ML estimates for possibly hypothetical materials (not first-principles results)

ML-r²SCAN+rVV10 run on Cu2OY6 [P21/c, No. 14], (001) facet finished: workfunction = 3.1 eV
ML-r2SCAN run on Ga8MgMn4 [I4/mmm, No. 139], (102) facet finished: workfunction = 4.2 eV